Surrogate-model predictions

hexagonal Mg(0001) grown on cubic ScPd3(111)
functional: ML-r2SCAN+rVV10
work of interfacial separation: 2.56 J/m^2